Estimated by a model fitted to DFT

HfO2 (space group Pca21), Be at a site normally held by Hf with W at a site normally held by Hf as its nearest neighbour
functional: ML-HSE06
remark: shallow levels aren't counted
+1/0 thermodynamic level (from VBM): 1.08 eV

orthorhombic Si2N2O, Cr_i defect paired with substitutional In on the Si site at nearest-neighbour distance
functional: ML-estimated HSE06
remark: shallow levels aren't counted
+1/0 ionization level above the VBM: 2.16 eV

β-Ga2O3, Mg_Ga-Mo_Ga complex
functional: estimated HSE06
remark: shallow levels aren't counted
energy of the +2/+1 transition above the valence band top: 1.73 eV

4H-SiC, Sb occupying one C site immediately neighbouring a single F interstitial
functional: estimated HSE06
remark: shallow levels aren't counted
+1/0 charge-state transition energy above the VBM: 0.63 eV

zinc-blende GaSb (space group F-43m), Cr_i defect adjacent to the Re_Ga substitutional defect
functional: ML-predicted HSE06
remark: shallow levels aren't counted
transition level above valence band (0/-1): 0.74 eV

h-BN (space group P63/mmc), N on B's site next to interstitial Li
functional: ML-predicted HSE06
remark: shallow levels aren't counted
(-1/-2) level measured from the valence band maximum: 5.51 eV

bixbyite In2O3, Se at an O site next to a Cl_i interstitial
functional: ML-HSE06
remark: shallow levels aren't counted
ε(+3/+1) referenced to the valence band edge: 1.03 eV

β-Si3N4, Li on Si's site next to O on N's site
functional: surrogate HSE06
remark: shallow levels aren't counted
(-1/-2) level measured from the valence band maximum: 1.71 eV

C (space group Fd-3m), complex of N at a site normally held by C and a single Cu interstitial at nearest-neighbour separation
functional: ML-estimated HSE06
remark: shallow levels aren't counted
location of ε(+1/0) above the valence band edge: 1.8 eV

hexagonal La2O3, Ag_La substitutional defect with the Sn_La substitutional defect as its nearest neighbour
functional: ML-HSE06
remark: shallow levels aren't counted
transition level above valence band (-1/-3): 3.82 eV

HfZrO4 (space group Pc), In-on-Hf substitution immediately neighbouring one Y atom in place of a host Hf atom, an ordered alloy
functional: surrogate HSE06
remark: shallow levels aren't counted
E(0/-2) − E_VBM: 1.1 eV

wurtzite GaN (space group P63mc), Ag_Ga-Y_Ga complex
functional: estimated HSE06
remark: shallow levels aren't counted
thermodynamic charge transition level (+1/0) from the valence band: 0.13 eV

rutile TiO2, substitutional gallium on the titanium sublattice paired with tantalum substituting for titanium
functional: ML-estimated HSE06
remark: shallow levels aren't counted
+1/0 ionization level above the VBM: 0.29 eV

monoclinic ZrO2, single W atom replacing Zr paired with substitutional Nb on the Zr site at nearest-neighbour distance
functional: ML-estimated HSE06
remark: shallow levels aren't counted
transition level for +2/+1 relative to the VBM: 3.35 eV

α-Al2O3, nearest-neighbor pair of a F_i interstitial and C substituting for Al
functional: ML-estimated HSE06
remark: shallow levels aren't counted
position of the +2/+1 level above the VBM: 0.77 eV

bulk 2H-MoS2, Si_Mo-Na_i complex
functional: surrogate HSE06
remark: shallow levels aren't counted
transition level above valence band (0/-1): 0.28 eV

wurtzite AlN, As on Al's site next to Si on Al's site
functional: ML-estimated HSE06
remark: shallow levels aren't counted
+3/+1 ionization level above the VBM: 2.47 eV

rutile SnO2, nearest-neighbor pair of tantalum replacing a tin atom and selenium at an oxygen site
functional: ML-predicted HSE06
remark: shallow levels aren't counted
location of ε(+3/+1) above the valence band edge: 0.74 eV

cubic InP (space group F-43m), B on the In sublattice in the first coordination shell of a single P atom replacing In
functional: ML-estimated HSE06
remark: shallow levels aren't counted
+2/+1 thermodynamic level (from VBM): 0.9 eV

diamond cubic Si (space group Fd-3m), nearest-neighbor pair of an As atom occupying a Si site and an Ag_Si substitution
functional: estimated HSE06
remark: shallow levels aren't counted
thermodynamic charge transition level (0/-1) from the valence band: 0.83 eV

zinc-blende ZnSe, complex of a barium atom occupying a zinc site and substitutional tungsten on the zinc sublattice
functional: estimated HSE06
remark: shallow levels aren't counted
E(+1/0) − E_VBM: 1.59 eV

InGaZnO4 (space group P2/m), W_Ga-Na_i pair, an ordered alloy
functional: ML-predicted HSE06
remark: shallow levels aren't counted
transition level above valence band (+3/+2): 2.23 eV

hafnon, HfSiO4, N at an O site paired with interstitial Cu
functional: estimated HSE06
remark: shallow levels aren't counted
0/-2 charge-state transition energy above the VBM: 6.29 eV

In0.5Ga0.5As, with In and Ga in alternate (001) planes (the real alloy is mostly random), vacancy on the As sublattice immediately neighbouring a single Sn atom replacing Ga
functional: ML-predicted HSE06
remark: shallow levels aren't counted
+2/0 ionization level above the VBM: 0.51 eV

bulk 2H-WSe2, Ta_W-Ti_W pair
functional: ML-predicted HSE06
remark: shallow levels aren't counted
E(-1/-2) − E_VBM: 0.65 eV

wurtzite ZnO (space group P63mc), Ba_Zn-Co_i pair
functional: ML-HSE06
remark: shallow levels aren't counted
ε(+3/+2) above the valence band maximum: 0.22 eV

bixbyite Y2O3, Cd on the Y sublattice paired with W occupying one Y site at nearest-neighbour distance
functional: ML-estimated HSE06
remark: shallow levels aren't counted
thermodynamic charge transition level (+2/+1) from the valence band: 2.62 eV